# Machine-learning estimates for real and hypothetical materials (not first-principles results)

ErH₂ on top of AlN(0001) by ML-r2SCAN with HSE06 band edges (remark: this method failed a lab check; 4f levels left out) => Schottky barrier height for electrons 1.29 eV
cubic Ru₂ZrSi in Fm3̄m by ML-r²SCAN => hole effective mass 0.186 m_0